Estimated by a model fitted to DFT

compound  symmetry  case  theory  result
zinc-blende SiGe  F-43m  Pd_Si substitution beside a Ga_Si substitution, an ordered alloy  ML-predicted HSE06  defect-pair binding energy for Ga_Si(-1) + Pd_Si(0) → Ga_Si–Pd_Si(-1) 0.05 eV
molybdenite (MoS2)  P63/mmc  I on S's site next to interstitial Cl  ML-predicted HSE06  energy lowering upon pairing, I_S(+1) + Cl_i(+1) → I_S–Cl_i(+2) -0.43 eV
zinc-blende GaAs  -  Nb_Ga-Si_As complex  ML-predicted HSE06  reaction energy gain for Nb_Ga(+1) + Si_As(-1) → Nb_Ga–Si_As(0) 0.47 eV
ZnTe  F-43m  Lu on Zn's site next to N on Te's site  ML-HSE06  binding energy, neutral complex from neutral partners 3.04 eV